Surrogate-model predictions

According to ML-r2SCAN+rVV10, Pm-3m BaNbO3(100) on Fm-3m La(110) has a work of separation of 2.52 J/m².